| Crystal | Theory | Interfacial energy σ [J m-2] |
|---|---|---|
| interface between Hf and AlAs (110) | ML-r2SCAN | 0.04 |
| interface between ErSi and ZnO (10-10) | ML-r2SCAN | -2.84 |